Surrogate-model predictions

- cubic MgO(100)/rhombohedral SnSb2Te4(0001) stack: surrogate r2SCAN+rVV10 work of separation 0.32 J/m²
- orthorhombic Cu3Sn(021)/hexagonal Ru(10-10) stack: surrogate r2SCAN+rVV10 work of separation 4.21 J/m²
- tetragonal Ti2N(110)/rhombohedral Y2C(0001) stack: surrogate r2SCAN+rVV10 work of separation 2.32 J/m²
- tetragonal Mo5Ge3(101)/rhombohedral BiAlO3(11-20) stack: surrogate r2SCAN+rVV10 (remark: this method failed a lab check: work of separation) work of separation 2.6 J/m²
- tetragonal TiAl3(001)/cubic RuS2(100) stack: surrogate r2SCAN+rVV10 (remark: this method failed a lab check: work of separation) work of separation 3.14 J/m²
- cubic HfC(100)/cubic La(111) stack: surrogate r2SCAN+rVV10 work of separation 2.25 J/m²
- hexagonal Ti3Al(20-21)/monoclinic CaTiSiO5(100) stack: surrogate r2SCAN+rVV10 (remark: this method failed a lab check: work of separation) work of separation 2.06 J/m²
- cubic Pb(110)/monoclinic TaTe2(20-1) stack: surrogate r2SCAN+rVV10 work of separation 0.62 J/m²
- cubic LaPb3(100)/cubic ScN(100) stack: surrogate r2SCAN+rVV10 (remark: this method failed a lab check: work of separation) work of separation 0.92 J/m²
- R-3m MoB2(10-14) on P4/nmm LaCuOS(001): surrogate r2SCAN+rVV10 (remark: this method failed a lab check: work of separation) work of separation 1.78 J/m²
- P41212 SiO2(001) on P2/c InNbO4(010): surrogate r2SCAN+rVV10 work of separation 2.55 J/m²
- cubic TiW(111) [bcc (111)]/cubic YMg(100) stack: surrogate r2SCAN+rVV10 work of separation 3.31 J/m²